YFeMn(001) [Imma, no. 74] by ML-r2SCAN → surface energy 1.4 J/m2
aluminum containing dissolved phosphorus at 550 kelvin by ML-r2SCAN → free energy of segregation to grain boundaries -0.6 eV
MgPtF₆ [R-3, no. 148] by ML-HSE06 → estimated band gap 4.7 eV
Ce(001) on N-ended Ti3AlN(001) (antiperovskite structure) by ML-r2SCAN+rVV10 (remark: this method failed a lab check) → work of separation 2.5 J/m²
amorphous Sc50Hf34La16 oxide by ML-r2SCAN+rVV10 (remark: a learned potential made the glass) → formation energy -3.8 eV/atom
SbVO₅ [Pnma, no. 62] by ML-r2SCAN+U+rVV10 → bulk modulus 86 GPa
amorphous Si₀.₅₂Y₀.₄B₀.₀₈OxNy (N/(N+O) = 0.12) by ML-r2SCAN+rVV10 (remark: a learned potential made the glass) → formation energy -3.1 eV/atom
Hf₃GeO₈ [I-42m, no. 121], Hᵢ by an ML model of the study of a defect (r2SCAN, against HSE06's band edges) (remark: further charges may be stable) → defect's formation energy in mid-gap, under the growth that favours it 1.5 eV
stack of two NbCoTe₄ monolayers by ML-r2SCAN+rVV10 (remark: this method failed a lab check) → work of separation 0.36 J/m²
SrSnO₃/YGa₀.₂₅Lu₀.₇₅O₃ heterojunction grown on SrZr₀.₅Hf₀.₅O₃(001) by an ML model of a dielectric-dependent hybrid + spin-orbit coupling (remark: this method failed a lab check) → hole barrier from the first layer into the second -1.0 eV
amorphous As₅Ge₁₅Sb₁₄Se₆₆ by ML-r2SCAN+D3 (remark: a learned potential made the glass) → estimated gap without tail states 1.7 eV
cubic AgI(110) on a cubic SiGe(110) substrate by ML-r2SCAN+rVV10 with HSE06 band edges → valence offset (film less substrate) -1.1 eV
Ca₄Ge₃PbO₈ [P-1, no. 2] by ML-r2SCAN and r2SCAN+rVV10 → electronic permittivity 4.9
Sr₃HoRhO₆ [R-3c, no. 167], at T = 300 K by ML-r2SCAN → isotopically pure lattice thermal conductivity 6 W/(m K)
La₄MnZn₂FeN₂(210) [P4₂/nnm, no. 134] by ML-r2SCAN → work function 2.7 eV
Ga₂Al₂As₂O₉ [Pbam, no. 55], V_Al⁰, Al-rich limit by ML-r2SCAN → formation energy 12.3 eV
Ba₂LaBiO₆ [C2/m, no. 12], B_O by ML-r2SCAN with HSE06 band edges (remark: further charges may be stable) → transition level above valence band (0/-1) 2.8 eV
MgBe2(PO4)2 [R3], (10-10) surface by ML-r2SCAN → ionization potential 7.8 eV
BaSr₂F₆ [I4/mmm, no. 139], Li_Sr by ML-DD-RSH-CAM (remark: further charges may be stable) → transition level above valence band (+1/0) 2.3 eV
LaPd₂P₂ [I4/mmm, no. 139] by ML-r2SCAN → shear modulus 59 GPa
TaScGa₂ [P-4m2, no. 115] by ML-r2SCAN → plasma frequency 3.6 eV
amorphous Ge₁₂S₁₁Si₁₆Ta₆₁ by ML-r2SCAN+rVV10 (remark: a learned potential made the glass) → formation energy -0.3 eV/atom
amorphous Al₁₉As₆S₇₅ by ML-r2SCAN+D3 (remark: a learned potential made the glass) → formation energy -0.4 eV/atom
Zr₃GaAl [Pmmn, no. 59] by ML-r2SCAN → formation energy -0.5 eV/atom